These calculated values have been blurred a little, so none is exact.

Evaluating the activation energy of diffusion for V_Cu-mediated Au_Cu diffusion in Cu (No. 225, fcc) with approximate r2SCAN meta-GGA gives about 1.46 eV.
Property: metastable transition level below conduction band (-4/-5); system: a nearest-neighbor F_O–Si_Hf pair in HfO2 (No. 29) (remark: some electrons of F_O–Si_Hf(-5) may be the host's own; F_O–Si_Hf(-5) may not be converged; the host may rearrange around F_O–Si_Hf(-5)); approximate HSE06 hybrid DFT value: 0.69 eV.
Evaluating the electron barrier for Cmcm ZrSi2(010) on R-3m MgCN2(01-12) (remark: this method failed a lab check: a barrier's change between two metals on one substrate) with approximate r²SCAN+rVV10 with HSE06 band edges gives about 1.05 eV.
According to approximate r²SCAN (VASP, relaxed), the shift of the electron barrier for sample 11 of the contact of amorphous Ti0.50(Si,Ge)0.50 on Si0.5Ge0.5 with Ge replaced by As at plane 3, site 3 (1 Ge and 3 Si neighbours) equals -1.1 eV.
The value we adopt for the approximate HSE06 hybrid DFT transition level above valence band (-2/-3) of V_In in CuAu-I ordered InGaAs2 (ordered alloy) (remark: v_In can rearrange into a lower defect; at or just beyond a band edge in HSE06) is 0.84 eV.
Approximate r2SCAN meta-GGA puts the migration barrier (in all three dimensions) for Si_i migration in Al2O3 (No. 167, corundum, charge state +4) (remark: r2SCAN's barrier changed by +0.51 eV from the smaller supercell to the larger, so it may not be converged in the cell's size) at 3.18 eV.
Within approximate HSE06 + SOC, the hole barrier from the first layer into the second for Si/SiGe (Ge content 34.375%) (substrate: Si(001)) comes to about -0.14 eV.
The binding energy (positive if they attract) (Ag_Zn(+1) + Na_Zn(-1) → Ag_Zn–Na_Zn(0)) obtained with approximate r2SCAN meta-GGA for a nearest-neighbor Ag_Zn–Na_Zn pair in wurtzite ZnO (remark: a level of Na_Zn may be missing) is 0.50 eV.
